All results below come from a machine-learned surrogate that estimates what the named method would give; none is a calculation or measurement. Some random noise has been added.

With ML-r2SCAN, the relaxed interfacial work of separation for Al(111) on Ti-ended Ti5Si3(0001) (Mn5Si3 structure) with an amount of Si equivalent to 0.14 ML between them (remark: not checked against measurements) is 2.7 J/m².
In the case of In(101) on Nb-ended aluminium diboride-type NbB2(0001) with 6.7 atoms of O per square nanometre where the two meet (remark: not checked against measurements), the relaxed work of separation from ML-r2SCAN is 1.05 J/m².
Evaluating the work of separation for the W(110)-on-AlF3(01-12) (rhombohedral trifluoride structure) interface carrying Zr at a coverage of 1/3 ML (remark: this method failed a lab check: a work of adhesion's change between two substrates) with ML-r2SCAN+rVV10 gives 1.1 J/m2.
Estimated relaxed work of separation (cost per unit area of detaching the film, with the impurity on the more favourable face) for the Pd(111)/baddeleyite-type HfO2(111) junction incorporating 13.3 atoms of C per square nanometre (remark: this method failed a lab check: a work of adhesion's change between two substrates) (ML-r2SCAN+rVV10): about 0.5 J/m².
Density functional theory with ML-r2SCAN puts the relaxed work of separation for the In(101)/Ni2Si(210) (Co2Si structure) boundary decorated with Al at an areal density of 10.5 nm^-2 (remark: not checked against measurements) at 1.2 J/m2.
The work of separation after relaxation for Ta(110)/ZrO2(001) (tetragonal zirconia structure) with 7.7 atoms of Zr per square nanometre between film and substrate (remark: this method failed a lab check: a work of adhesion's change between two substrates), according to ML-r2SCAN+rVV10, is 3.0 J/m².
System: a layer of In(101) on a substrate of rock salt-type VN(001) with 12.7 atoms of C per square nanometre sandwiched between them (remark: not checked against measurements); functional: ML-r2SCAN; relaxed separation energy per unit area: about 0.1 J/m².
The work of separation after relaxation for a layer of Os(0001) on a substrate of ε-TaN-type TaN(10-11) with 0.35 ML of Cl sandwiched between them (remark: not checked against measurements), according to ML-r2SCAN, is 0.0 J/m2.
For Ag(001) on Si-ended V3Si(111) (A15 structure) with 3/4 ML of Cr trapped beneath the film (remark: not checked against measurements), the relaxed work of separation (impurity left on the energetically preferred surface) at the ML-r2SCAN level of theory is 2.17 J/m2.
Result for lithium niobate-type LiNbO3(11-20) coated with Cd(0001), with a sheet density of 3.7e14 B atoms per cm² at the boundary (remark: this method failed a lab check: a work of adhesion's change between two substrates), ML-r2SCAN+rVV10 level, relaxed work of adhesion: 0.5 J/m².
With the ML-r2SCAN+rVV10 functional, the interfacial work of separation (both surfaces relaxed, impurity retained by the one that binds it more strongly) for Ni(111) on orthorhombic perovskite-type LaInO3(100) with 2/3 ML of H where the two meet (remark: this method failed a lab check: a work of adhesion's change between two substrates) works out to about 1.36 J/m².
ML-r2SCAN | a layer of TiN(001) on a substrate of MoSi2(001) (molybdenum disilicide structure) with C at 4.9 atoms per nm² sandwiched between them (remark: not checked against measurements) | relaxed work of adhesion | about 1.1 J/m²
The ML-r2SCAN+rVV10 result for the relaxed work of adhesion of Ru(0001) in contact with Pd2Si(11-21) (Fe2P structure) across an interface containing Si at a coverage of 0.62 ML (remark: this method has passed no lab check, and failed one on pairs that react) is 3.5 J/m².
